crystal & symmetry & theory & hole mass [m_e] \\
\hline
Pu2ScGaP2O11 & P-1 & ML-r²SCAN+U & 48 \\
orthorhombic Rb$_{5}$AgSe$_{2}$(CSe$_{3}$) & Pmm2 & ML-r²SCAN+rVV10 & 2.40 \\